To the reader: each result here is what a machine-learned model estimates the named functional would give, not a calculation or measurement. Some random noise has been added.

What does ML-HSE06 give for the pairing energy for neutral pair from neutral constituents (isolated defects minus complex) of interstitial Li next to interstitial O in MgO (Fm-3m)? 4.24 eV.
The pair binding energy (neutral pair from neutral constituents, > 0 is attractive) obtained with ML-HSE06 for Sr on Mo's site next to interstitial Cr in 2H-MoS2 (P63/mmc) is 1.91 eV.
Q: What is the ML-HSE06 complex binding energy (energy released on pairing) for neutral pair from neutral constituents for Y on B's site next to interstitial Ag in h-BN (P63/mmc)? A: about 1.48 eV.
Density functional theory with ML-HSE06 puts the binding energy Eb for neutral pair from neutral constituents (isolated defects minus complex) for P on O's site next to Pd on Si's site in Si2N2O (Cmc21) at 3.2 eV.
In the case of interstitial Ni next to interstitial Ti in ZnTe (F-43m), the association energy (neutral pair from neutral constituents, > 0 is attractive) from ML-HSE06 is 1.2 eV.
The ML-HSE06 functional places the pair binding energy (isolated defects minus complex) for neutral pair from neutral constituents for the (Mn_{Zn} + Znᵢ) complex in zinc-blende ZnSe (F4̄3m) at about 1.3 eV.
When a single chlorine adatom as a nearest neighbour of substitutional hafnium on the W site in single-layer tungsten disulfide is treated with ML-HSE06, the defect-pair binding energy (all species neutral, positive for attraction) is about 1.8 eV.
Modelling interstitial Cl next to interstitial Cl in zinc-blende AlAs (F-43m) with ML-HSE06, one finds that the binding energy Eb for neutral defects (positive if bound) is 1.5 eV.
The pair binding energy for neutral defects (> 0 is attractive) that ML-HSE06 assigns to Re on Hf's site next to Te on O's site in HfSiO4 (I41/amd) is about 2.4 eV.
Entry for the nearest-neighbour pair of one oxygen atom adsorbed on the sheet and one palladium atom in place of a host Te atom in single-layer molybdenum ditelluride: ML-HSE06 defect binding energy (pair and separate parts all uncharged, positive means bound) = 1.1 eV.
In ML-HSE06, the binding energy (positive if they attract) (between neutral defects) associated with a Ge–Te defect pair (Ge_Si–Te_O) in Si2N2O (Cmc2_1, orthorhombic) is 0.9 eV.
The value we adopt for the ML-HSE06 binding energy for neutral pair from neutral constituents (positive if bound) of a pair made of the Ru interstitial and Bi at the P position in 3C-GaP is 0.32 eV.
